Machine-learning estimates, not calculations

We ran ML-predicted r2SCAN+rVV10 on Nb(110) on RuB2(110) (ruthenium diboride structure) (remark: this method has passed no lab check, and failed one on pairs that react) and found that its work of separation (WoS) is 5 J/m^2. When Fd-3m TiW(100) [bcc (100)] on I4/mmm Rb2HgO2(001) is calculated with ML-predicted r2SCAN+rVV10 (remark: this method failed a lab check: work of separation), the work of interfacial separation is 2.3 J/m^2. We ran ML-predicted r2SCAN+rVV10 on rhombohedral BiI₃(011̄2) on top of α-SrTa₂O₆(100) and found that its work of interfacial separation is 0.4 J/m^2. When I-42d CdSnP2(110) on R-3m KHoS2(10-14) is calculated with ML-predicted r2SCAN+rVV10, the work of interfacial separation is 0.6 J/m^2. We ran ML-predicted r2SCAN+rVV10 on FeSi-type PdGa(100) on top of B2 TlCl(110) (remark: this method failed a lab check: work of separation) and found that its work of interfacial separation is 0.6 J/m^2. We ran ML-predicted r2SCAN+rVV10 on CsCl-type TiTc(100) on top of cubic ZnSe₂(110) (remark: this method failed a lab check: work of separation) and found that its work of interfacial separation is 3.3 J/m^2. We ran ML-predicted r2SCAN+rVV10 on rhombohedral RbLaS₂(101̄4) on top of rhombohedral NiBr₂(0001) and found that its work of interfacial separation is 0.3 J/m^2. We ran ML-predicted r2SCAN+rVV10 on cubic Nb₃Pt(110) on top of hexagonal WB₂(0001) and found that its work of interfacial separation is 5.1 J/m^2. When orthorhombic Ti₉Se₂(100) on top of trigonal Nd₂O₂S(0001) is calculated with ML-predicted r2SCAN+rVV10 (remark: this method failed a lab check: work of separation), the work of interfacial separation is 1.9 J/m^2. When L12 ScRh₃(100) on top of orthorhombic Sb₂S₃(101) is calculated with ML-predicted r2SCAN+rVV10 (remark: this method failed a lab check: work of separation), the work of interfacial separation is 2.5 J/m^2. When CaCu5-type ThIr₅(101̄0) on top of cubic RuAl(100) is calculated with ML-predicted r2SCAN+rVV10, the work of interfacial separation is 4.9 J/m^2. When tetragonal Pt₂Si(112) on top of cubic PrH₂(111) is calculated with ML-predicted r2SCAN+rVV10, the work of interfacial separation is 2.4 J/m^2. We ran ML-predicted r2SCAN+rVV10 on bct In(101) on top of orthorhombic SnWO₄(010) (remark: this method failed a lab check: work of separation) and found that its work of interfacial separation is 0.4 J/m^2. When P4mm PbTiO3(100) on Pnma CsPbBr3(010) is calculated with ML-predicted r2SCAN+rVV10, the work of interfacial separation is 1 J/m^2. We ran ML-predicted r2SCAN+rVV10 on A15 W(100) on top of face-centered cubic Pt(110) and found that its work of interfacial separation is 6.1 J/m^2. We ran ML-predicted r2SCAN+rVV10 on Fd-3m TiW(100) [bcc (100)] on P63/mmc Ti3Al(10-10) and found that its work of interfacial separation is 4 J/m^2. When I4/mmm TiAl3(101) on R-3m Y2C(0001) is calculated with ML-predicted r2SCAN+rVV10, the work of interfacial separation is 2.5 J/m^2. When tetragonal Zr₂Si(101) on top of hexagonal CdS(101̄0) is calculated with ML-predicted r2SCAN+rVV10 (remark: this method failed a lab check: work of separation), the work of interfacial separation is 1.8 J/m^2. When Fm-3m Ca(111) on Pm-3n Mo3Si(111) is calculated with ML-predicted r2SCAN+rVV10, the work of interfacial separation is 2.5 J/m^2. When P63/mmc BaAgSb(10-10) on P-1 Mg2V2O7(010) is calculated with ML-predicted r2SCAN+rVV10, the work of interfacial separation is 0.9 J/m^2. We ran ML-predicted r2SCAN+rVV10 on antifluorite Na₂O(110) on top of tetragonal ZnSnP₂(100) and found that its work of interfacial separation is 0.7 J/m^2. We ran ML-predicted r2SCAN+rVV10 on cubic Cu₃Au(111) on top of trigonal CaMg₂As₂(0001) (remark: this method failed a lab check: work of separation) and found that its work of interfacial separation is 1.4 J/m^2. When tetragonal NbAs(101) on top of L12 TmIn₃(111) is calculated with ML-predicted r2SCAN+rVV10, the work of interfacial separation is 2 J/m^2. We ran ML-predicted r2SCAN+rVV10 on C2/m Ni3Sn4(100) on P4/mmm TaRu(101) and found that its work of interfacial separation is 3.3 J/m^2.